Estimates, from a fitted model

# ML-estimated mean atomic volume [Å³]; ML-estimated bulk modulus [GPa]
KPHS₃F is 21.4 13.0
Mn₅Ba₆S₁₆ is 23.9 44.6
K3B6O10F is 12.37 50
rhombohedral W₉Zr₃La₂O₃₆ [#167] is 16.52 76
Ba2Sm5BrO9 is 17.62 103
BaLaMgTaO6 is 13.19 143
InDy₃O₆ is 14.34 153
Al₃Se₃I is 27.9 22.0